# Approximate values from a learned model for possibly hypothetical materials

PbMg8Hg3S12 (P1)
functional: ML-r2SCAN and r2SCAN+rVV10
static dielectric constant: 10.5

In2O4Ra (P21/c, #14)
functional: ML-r2SCANh
static dielectric constant: 20.7

C32H20Co2N2O8 (C2/m)
functional: ML-r2SCAN+rVV10
static dielectric constant: 4.24

C14H8CuF4N4O4 (P-1, #2)
functional: ML-r2SCAN+rVV10 and HSE06
static dielectric constant: 3.86

Mo4O9 (R-3, #148)
functional: ML-r2SCAN and r2SCAN+rVV10
static dielectric constant: 15.0

Ba2ZnSi2O7 (P-421m)
functional: ML-r²SCAN
static dielectric constant: 8.4

AsCa4OP (I4mm, #107)
functional: ML-r²SCAN
static dielectric constant: 23.0

AlCd2Na6O16Si4Yb (P-1, #2)
functional: ML-r²SCAN
static dielectric constant: 8.4

BaF6MnZn (P3, #143)
functional: ML-r2SCAN+U and HSE06
static dielectric constant: 12.5

Li3Fe2F7 (Cm)
functional: ML-r2SCAN+U and HSE06
static dielectric constant: 8.4

Ag2O4Sr (I41/a, #88)
functional: ML-r²SCAN
static dielectric constant: 10.5

F6Li2O16PuW4Zn4 (C2/m, #12)
functional: ML-r2SCANh
static dielectric constant: 16.0